Estimated by a model fitted to DFT

formula; symmetry; case; theory; result
IGZO (InGaZnO₄); P2/m; pair made of substitutional Be on the Zn site and substitutional Re on the Ga site, ordered alloy phase; ML-HSE06 hybrid DFT; complex binding energy (isolated defects minus complex) for Be_Zn× + Re_Ga•••• ⇌ (Be_Zn–Re_Ga)•••• 0.22 eV
diamond cubic Si; Fd-3m; Ag on Si's site next to Al on Si's site; ML-predicted HSE06 hybrid DFT; complex binding energy (isolated defects minus complex) for Ag_Si• + Al_Si′ ⇌ (Ag_Si–Al_Si)× 1.21 eV
monoclinic hafnium oxide; -; pair made of substitutional Se on the O site and C at an interstitial site; ML-HSE06 hybrid DFT; complex binding energy (isolated defects minus complex) for neutral defects 0.83 eV
gallium nitride (GaN); -; pair made of substitutional Cd on the Ga site and substitutional Cl on the N site; estimated HSE06 hybrid DFT; complex binding energy (isolated defects minus complex) for Fermi level in the middle of the gap 1.36 eV
beta-gallium oxide; -; pair made of substitutional Al on the Ga site and substitutional I on the O site; ML-estimated HSE06 hybrid DFT; complex binding energy (isolated defects minus complex) for Al_Ga× + I_O•• ⇌ (Al_Ga–I_O)•• 0.04 eV
aluminum nitride (AlN); -; pair made of substitutional Mn on the Al site and Cr at an interstitial site; estimated HSE06 hybrid DFT; complex binding energy (isolated defects minus complex) for Mn_Al× + Crᵢ• ⇌ (Mn_Al–Crᵢ)• 1.58 eV
4H-silicon carbide; P6₃mc; pair made of substitutional As on the C site and substitutional Ge on the Si site; estimated HSE06 hybrid DFT; complex binding energy (isolated defects minus complex) for As_C• + Ge_Si× ⇌ (As_C–Ge_Si)• -0.09 eV
low quartz (silica); -; pair made of substitutional Sc on the Si site and Na at an interstitial site; estimated HSE06 hybrid DFT; complex binding energy (isolated defects minus complex) for Fermi level at the valence band maximum 0.29 eV